Predictions of a model fitted to DFT for known or invented materials

ML-HSEsol run on Al4 Mg1 P6 Si1 (I41md) (remark: without LO-TO splitting) finished: highest-frequency Γ mode without LO–TO splitting = 514 cm⁻¹
ML-DFT-r2SCAN run on N8 Ra2 Sr1 U3 (R3m) finished: estimated band-gap energy = 1.35 eV
ML-DFT-r2SCAN run on MgNiBeSn (F-43m) finished: bare plasma frequency ω_pl = 4.92 eV
ML-DFT-r2SCAN run on Zr62P14Cr13W11 amorphous alloy (remark: a learned potential made the glass; the modulus is about 15% above a fully relaxed glass's) finished: Young's modulus = 100 GPa
ML-DFT-HSE06 run on C6H13ClN2 (P1) finished: electronic dielectric constant = 2.47
ML-r2SCAN, quasi-harmonic to first order run on Cu1 Te5 Ti3 (Cmcm) finished: r2SCAN-calculated average linear thermal expansivity at room temperature = 16.1 ppm/°C
ML-DFT-r2SCAN run on YAlB4 (P6/mmm), (11-21) surface finished: electron work function = 3.56 eV
ML-HSE06 + spin-orbit coupling run on In0.8125Ga0.1875As0.5625P0.4375/In0.3125Al0.5625Ga0.125P heterostructure, coherently strained to (110)-oriented InP (remark: this method failed a lab check) finished: conduction band offset (In0.3125Al0.5625Ga0.125P relative to In0.8125Ga0.1875As0.5625P0.4375) = 0.42 eV